Machine-learning estimates, not calculations

surrogate HSE06 run on monoclinic HfO2, Y_Hf substitution beside Li in place of one Hf atom (remark: shallow levels aren't counted) finished: transition level above valence band (+1/0) = 0.49 eV
surrogate HSE06 run on monoclinic ZrO2, complex of substitutional In on the Zr sublattice and Nb substituting for Zr (remark: shallow levels aren't counted) finished: transition level above valence band (+1/0) = 0.41 eV
ML-HSE06 run on zinc-blende GaAs (F-43m), Te on As's site next to Zr on Ga's site (remark: shallow levels aren't counted) finished: depth of the +2/0 level below the CBM = 0.15 eV
ML-HSE06 run on wurtzite GaN, Cu interstitial beside Ge on the Ga site finished: binding energy in the neutral charge state = 0.88 eV
surrogate HSE06 run on 2H-WSe2 (P63/mmc), nearest-neighbor pair of a Na_i interstitial and titanium replacing a tungsten atom (remark: shallow levels aren't counted) finished: ε(0/-1) − E_V = 0.3 eV
estimated HSE06 run on 3C-SiC, Fe_int in charge state +1 finished: activation energy for migration = 2.48 eV
estimated HSE06 run on wurtzite AlN, Ni on Al's site next to a vacancy of Al (remark: shallow levels aren't counted) finished: transition level above valence band (0/-1) = 1.75 eV
surrogate HSE06 run on silicon, Pt on Si's site next to Y on Si's site finished: charge-neutral pair binding energy = 1.34 eV
surrogate HSE06 run on alpha-quartz SiO2 (P3221), first-neighbour pair formed by a single H interstitial and substitutional Fe on the Si site finished: binding energy of the neutral pair = 5.09 eV
ML-predicted HSE06 run on CuAu-I ordered InGaAs2, 1NN complex of Be substituting for Ga with substitutional Ba on the In site, an ordered alloy finished: energy lowering upon pairing, Ba_In(0) + Be_Ga(-1) → Ba_In–Be_Ga(-1) = 0.35 eV
ML-HSE06 run on β-Ga2O3, nearest-neighbour pair of substitutional S on the O site and the La_Ga substitutional defect finished: binding energy with the Fermi level at the host's own trapped hole's level = 0.14 eV
ML-predicted HSE06 run on theta-Al2O3, P on the O sublattice and a single Ga atom replacing Al side by side finished: reaction energy gain for Ga_Al(0) + P_O(-1) → Ga_Al–P_O(-1) = 0.41 eV
surrogate HSE06 run on Y3Al5O12 (Ia-3d), N interstitial in charge state +1, garnet finished: migration barrier = 1.5 eV
ML-HSE06 run on Si3N4 (P63/m), C on the N site paired with a N vacancy in the 0 charge state, β-phase finished: long-range migration barrier = 5.06 eV
estimated HSE06 run on alpha-quartz GeO2 (P3121), single Co interstitial next to P substituting for O (remark: shallow levels aren't counted) finished: ε(+4/+3) − E_V = 0.68 eV